Estimates, from a fitted model

For each compound: ML-estimated formation enthalpy [eV/atom]; ML-estimated mean atomic volume [Å³]
CrNp₃O₉: -3.15, 12.88
Np2W3S11: -1.05, 20.7
Np₂P₃: -1.20, 20.2
ThCaCl₃O₁₀: -1.15, 14.90
Se5Pu: -0.80, 26.2
Li2Gd3UNb3O16: -3.24, 12.72
U₁.₆Ti₁.₄O₆: -3.54, 12.50
PuSc2: -0.14, 24.8